Calculated results with some random noise added

zinc-blende ZnSe, interstitial Cu (Cu_i) diffusion, +1 charge state
functional: approximate r²SCAN
3D migration energy barrier Em: 0.14 eV

rock-salt titanium(III) nitride, diffusion of Ti-site Co via Ti vacancies
functional: approximate r²SCAN
remark: The lowest form has the vacancy as far from the guest as the definition allows, so they may repel, and be kept together only by the definition
3D migration energy barrier Em: 3.26 eV